These calculated values have been blurred a little, so none is exact

monoclinic zirconium dioxide, Ta$_{Zr}$–H$_{i}$ complex by approximate HSE06 hybrid DFT -> binding energy (positive if they attract) (Ta_Zr(0) + H_i(-1) → Ta_Zr–H_i(-1)) -0.14 eV
β-Ga2O3 (space group C2/m), Al on Ga's site next to interstitial O by approximate HSE06 hybrid DFT (remark: the host may rearrange around Al_Ga–O_i(+2)) -> transition level above valence band (+2/+1) 0.63 eV
zinc blende boron nitride, diffusion of interstitial In, q = +1 by approximate r2SCAN meta-GGA -> migration barrier (in all three dimensions) 6.61 eV
4H-silicon carbide, Sc$_{Si}$–Sc$_{Si}$ complex by approximate HSE06 hybrid DFT -> transition level above valence band (-1/-2) 0.98 eV
Si$_2$N$_2$O (disilicon dinitride oxide) (space group Cmc2$_1$), B$_{Si}$–N$_{O}$ complex by approximate HSE06 hybrid DFT -> transition level above valence band (-1/-2) 3.67 eV
GaN (gallium(III) nitride), Cd$_{Ga}$–V$_{Ga}$ complex by approximate HSE06 hybrid DFT (remark: Cd_Ga–v_Ga(+2) can rearrange into a lower defect; the host may rearrange around Cd_Ga–v_Ga(+2); Cd_Ga–v_Ga(+1) can rearrange into a lower defect; the host may rearrange around Cd_Ga–v_Ga(+1); Cd_Ga–v_Ga can rearrange into a lower defect) -> transition level above valence band (+2/+1) 0.62 eV
β-silicon nitride, Ge$_{Si}$–O$_{i}$ complex by approximate HSE06 hybrid DFT -> binding energy (positive if they attract) (Ge_Si(0) + O_i(0) → Ge_Si–O_i(0)) 0.11 eV
HfSiO4 (space group I41/amd), F on O's site next to P on Si's site by approximate HSE06 hybrid DFT (remark: the host may rearrange around F_O(-1); some electrons of P_Si(-3) may be the host's own) -> binding energy (positive if they attract) (F_O(-1) + P_Si(-3) → F_O–P_Si(-4)) 1.52 eV